These calculated values have been blurred a little, so none is exact.

Next is Ga- or In-site Cd at the In₀.₅Ga₀.₅As-on-InP(001) interface (1.43×10¹⁴ cm⁻²), where approximate r2SCAN puts the energy relative to the main interface site (in place of In, in the third atomic layer of InP) at 0.1 eV.
With the approximate HSE06 functional, the energy relative to the main interface site (as an interstitial, in the interface) for interfacial Na_i in Si₀.₅Ge₀.₅/Si(110) (1.19×10¹⁴ cm⁻²) (remark: the alloy is an ordered stand-in) works out to about 0.0 eV.
The approximate r2SCAN value of the energy relative to the main interface site (in place of As, in the second atomic layer of GaAs) for the Al₀.₂₅Ga₀.₇₅As/GaAs(001) heterojunction with an interfacial S_As defect (1.56×10¹⁴ cm⁻²) is 0.13 eV.
The energy relative to the main interface site (in place of Ge, in the second atomic layer of Ge) obtained with approximate HSE06 for Cu as an interstitial at the interface of Ge on Si(110) (1.59×10¹⁴ per cm²) (remark: another sort of site lies lower) is about 0.05 eV.
For substitutional Al on Ge or Si sites at the Si₀.₅Ge₀.₅/Ge(001) interface (1.55×10¹⁴ cm⁻²) (remark: the alloy is an ordered stand-in), approximate r2SCAN gives the energy relative to the main interface site (in place of Ge, in the first atomic layer of Si0.5Ge0.5) as 0.08 eV.
Our approximate r2SCAN estimate of the energy relative to the main interface site (in place of As, in the interior of In0.5Al0.5As) for P in place of As at the interface of In0.5Al0.5As on In0.5Ga0.5As(001) (1.44×10¹⁴ per cm²) is -0.02 eV.
[approximate r2SCAN] The energy relative to the main interface site (in place of Al, in the interior of In0.5Al0.5As) for Sc replacing Al, Ga or In at the interface of In₀.₅Al₀.₅As grown on (001) In₀.₅Ga₀.₅As (1.44×10¹⁴ cm⁻²) is about 0.07 eV.
System: the In₀.₂₅Ga₀.₇₅N/GaN(0001) heterojunction with an interfacial Se_N defect (2.85×10¹⁴ cm⁻²); functional: approximate r2SCAN; energy relative to the main interface site (in place of N, in the first atomic layer of In0.25Ga0.75N): about 0.02 eV.
Evaluating the energy relative to the main interface site (in place of Ga, in the interior of In0.25Ga0.75As) for Ga- or In-site Fe at the In₀.₂₅Ga₀.₇₅As-on-GaAs(001) interface (1.56×10¹⁴ cm⁻²) with approximate r2SCAN gives about -0.04 eV.
